At the ML-r²SCAN and r²SCAN+rVV10 level, InO2Tl (space group #140) shows a static permittivity of 25.

At the ML-r²SCAN level, NaAg7Ga8O16 (space group C2/m) shows a static permittivity of 11.